Estimated by a model fitted to DFT

When Ce(111) on Al-ended V2AlC(0001) (211 MAX structure) is calculated with ML-r²SCAN+rVV10 (remark: this method has passed no lab check, and failed one on pairs that react), the interface separation energy is 2.63 J/m^2.